Within ML-hybrid DFT (HSE06), a (110) slab of CaLaCuTe3 [Pnma] (from the bulk band edges) is found to have an ionization energy of 5.37 eV.

Within ML-r2SCAN+rVV10, a (100) slab of Ba4Sr2Cd3As6 [Pmma] (from the bulk band edges) is found to have an ionization energy of 3.23 eV.

Within ML-hybrid DFT (HSE06), a (011) slab of CuMnVO4 [P-1] (from the bulk band edges) is found to have an ionization energy of 6.01 eV.

Within ML-hybrid DFT (HSE06), a (-111) slab of Ca2Co3O8 [P-1] (from the bulk band edges) is found to have an ionization energy of 6.65 eV.

Within ML-hybrid DFT (HSE06), a (100) slab of LaAuOSe [P21] (from the bulk band edges) is found to have an ionization energy of 5.43 eV.

A (001) slab of Ag2CS3 [C2/c] (from the bulk band edges) was studied in ML-r2SCAN+rVV10, where its ionization energy equals 5.41 eV.

A (110) slab of Sc10S19 [P42/n] (from the bulk band edges) was studied in ML-hybrid DFT (HSE06), where its ionization energy equals 5.51 eV.

Within ML-hybrid DFT (HSE06), a (100) slab of Rb2Ni(FeS4)2·6H2O [P21/c] (from the bulk band edges) is found to have an ionization energy of 5.46 eV.